* tetragonal silver aluminum telluride (AgAlTe2) [I-42d, No. 122], (100) slab: an ML model of the study of adsorption in HSE06 (starting from r2SCAN+rVV10's structures) hybrid-DFT (HSE06) adsorption energy for *S -0.21 eV
* triclinic C24H16HgNi2N4S6Sb2 [P-1, No. 2]: ML-r2SCAN+rVV10 estimated band gap 1.22 eV
* Ca2PdSn2 [C2/m]: ML-r²SCAN E_form -0.80 eV/atom
* hexagonal ErAlGe [P6_3/mmc, No. 194], (10-13) slab: ML-r²SCAN γ_surf 1.02 J/m²
* cubic Rb3AuO(100)/rhombohedral Cs2O(10-14), fit 3: ML-r2SCAN+rVV10 with HSE06 band edges valence band offset of Rb3AuO with respect to Cs2O 0.05 eV
* tetragonal Pt2CuH2 [I4/mmm, No. 139]: ML-r²SCAN ω_p 6.44 eV
* orthorhombic GaSiAs [Cmc2_1, No. 36], (100) slab: ML-r2SCAN+rVV10 ionisation energy 5.13 eV
* In2CuSnSe6 [C2/c]: ML-r2SCAN+rVV10 estimated band gap 0.00 eV
* rhombohedral RbCaPdF5 [R-3, No. 148], at 300 K: ML-r²SCAN lattice thermal conductivity κ_pure of isotopically pure material 1.18 W/m·K
* hexagonal Sr2PdPtAs2 [P-6m2, No. 187]: ML-PBEsol with spin–orbit coupling room-temperature resistivity 25.3 μΩ·cm
* orthorhombic antimony trifluoride (SbF3) [Imm2, No. 44], paired Sb-on-F and F-on-Sb antisites, charge: 0: ML-r²SCAN ΔE for site exchange of a nearby atom pair 4.08 eV
* P3121 BaZnO2(10-10) on Pca21 ZrO2(100): ML-r2SCAN+rVV10 (remark: this method failed a lab check) interface separation energy 1.88 J/m²
* orthorhombic CsGdSiS4 [P2_12_12_1, No. 19]: ML-r²SCAN compression modulus 24.0 GPa
* rhombohedral Bi2GeTe4 [R3m, No. 160]: ML-r2SCAN+rVV10 conduction-band effective mass 0.268 m₀
* hafnium gallium tin oxide glass (Hf0.5Ga0.38Sn0.12O1.81): ML-r2SCAN+rVV10 (remark: a learned potential made the glass) Young modulus 134 GPa
* monoclinic LaPtAu [C2/m, No. 12], neutral vacancy on the Au sublattice, Au-rich: ML-r²SCAN energy of formation 0.94 eV